Surrogate-model predictions

- B-terminated ditungsten boride (001) with a cobalt aluminide (110) overlayer: ML-r2SCAN+rVV10 (remark: this method has passed no lab check, and failed one on pairs that react) work of separation 4.27 J/m^2
- Pa-3 PdAs2(111) on R-3m TlBiS2(0001): ML-r2SCAN+rVV10 (remark: this method failed a lab check: work of separation) work of separation 0.59 J/m^2
- film of cubic lanthanum monoselenide (100) on PbFCl-type barium hydride chloride (001): ML-r2SCAN+rVV10 (remark: this method failed a lab check: work of separation) work of separation 0.84 J/m^2
- film of WC-type zirconium monotelluride (11-20) on NaCl-type neodymium monotelluride (100): ML-r2SCAN+rVV10 work of separation 1.03 J/m^2
- CoAl(110) on La2SiO5(−101) (X1 oxyorthosilicate structure): ML-r2SCAN+rVV10 (remark: this method failed a lab check: a work of adhesion's change between two substrates) work of separation 1.26 J/m^2
- dinickel silicide (100) with a thallium (0001) overlayer: ML-r2SCAN+rVV10 (remark: this method has passed no lab check, and failed one on pairs that react) work of separation 1.73 J/m^2
- Pnma LaAsTe(001) on Fm-3m BaF2(111): ML-r2SCAN+rVV10 work of separation 0.75 J/m^2
- film of hexagonal Nb2AlC (0001) on CsCl-type YbPd (111): ML-r2SCAN+rVV10 work of separation 3.58 J/m^2
- film of orthorhombic Cu3Sn (100) on fcc cobalt (111): ML-r2SCAN+rVV10 work of separation 3.04 J/m^2
- Pnma ZrGe(001) on P-3m1 La2O2S(0001): ML-r2SCAN+rVV10 (remark: this method failed a lab check: work of separation) work of separation 1.57 J/m^2
- film of hexagonal beryllium (10-10) on orthorhombic SrNbO3 (100): ML-r2SCAN+rVV10 work of separation 2.38 J/m^2
- film of bcc chromium (100) on tetragonal niobium phosphide (101): ML-r2SCAN+rVV10 work of separation 3.71 J/m^2
- film of tetragonal pentatantalum trisilicide (110) on cubic aluminum antimonide (110): ML-r2SCAN+rVV10 (remark: this method failed a lab check: work of separation) work of separation 2.4 J/m^2
- P-62m Pt2Ge(10-10) on I-42d SiO2(110): ML-r2SCAN+rVV10 (remark: this method failed a lab check: work of separation) work of separation 1.51 J/m^2
- film of bcc vanadium (111) on hexagonal tantalum disulfide (0001): ML-r2SCAN+rVV10 work of separation 3.13 J/m^2
- film of tetragonal zinc tin phosphide (110) on indium monoselenide (0001) (P63/mmc): ML-r2SCAN+rVV10 work of separation 0.2 J/m^2
- Ti-terminated pentatitanium trisilicide (0001) with a rhodium (111) overlayer: ML-r2SCAN+rVV10 (remark: this method has passed no lab check, and failed one on pairs that react) work of separation 5.28 J/m^2
- calcium tungstate (112) with a platinum (001) overlayer: ML-r2SCAN+rVV10 (remark: this method failed a lab check: a work of adhesion's change between two substrates) work of separation 0.82 J/m^2
- film of cubic niobium nitride (100) on cubic LuMg (110): ML-r2SCAN+rVV10 work of separation 2.79 J/m^2
- Re(0001) on NbO(110) (niobium monoxide structure): ML-r2SCAN+rVV10 (remark: this method has passed no lab check, and failed one on pairs that react) work of separation 3.58 J/m^2
- film of monoclinic niobium diarsenide (20-1) on fcc lead (100): ML-r2SCAN+rVV10 work of separation 1.29 J/m^2
- film of cubic LuRh2 (111) on orthorhombic zinc silicon nitride (100): ML-r2SCAN+rVV10 (remark: this method failed a lab check: work of separation) work of separation 2.79 J/m^2
- film of cubic ZrRh3 (100) on tetragonal Hf3Ge (100): ML-r2SCAN+rVV10 work of separation 5.29 J/m^2
- film of hexagonal Ta5N6 (0001) on cubic rubidium chloride (110): ML-r2SCAN+rVV10 (remark: this method failed a lab check: work of separation) work of separation 0.87 J/m^2